All values below are estimates from a machine-learned model of what the named method would give, not calculations or measurements. Some random noise has been added.

Entry for the Au(001)/In2O3(110) (bixbyite structure) junction incorporating an amount of B equivalent to 0.67 ML (remark: not checked against measurements): ML-predicted r2SCAN relaxed separation work (lower of the values for leaving the impurity on the film or on the substrate) = about 0.71 J/m².
Next is a film of Re(0001) on TaN-ended TaN(11-21) (ε-TaN structure) with an amount of C equivalent to 1/2 ML at the interface (remark: not checked against measurements), where ML-predicted r2SCAN puts the work of separation (relaxed separated slabs minus the joined interface, per unit area, with the impurity on its preferred side) at about 3.0 J/m².
We report the ML-predicted r2SCAN work of separation for a film of Ba(110) on Y-ended YB2(11-21) (aluminium diboride structure) with Si at 6.7 atoms per nm² at the interface (remark: not checked against measurements) as 1.3 J/m2.
The entry for Sn(100) on YF3(010) (β-YF3 structure) with N at 4.5 atoms per nm² between them (remark: this method failed a lab check: a work of adhesion's change between two substrates) records the ML-predicted r2SCAN+rVV10 impurity-modified work of separation as 0.4 J/m2.
The ML-predicted r2SCAN number for the relaxed separation energy per unit area of Ta(110) on MoSi-ended A15-type Mo3Si(001) with 12.6 atoms of Cl per square nanometre where the two meet (remark: not checked against measurements) is 0.8 J/m2.
